# A fitted model's guesses for materials that may not exist (not calculations)

[ML-HSE06] Na4TbS3O11 (space group #26): refractive index = 1.557
[ML-r2SCAN] TaTiAl8Ni30 (space group #11): lowest plasmon = 16.7 eV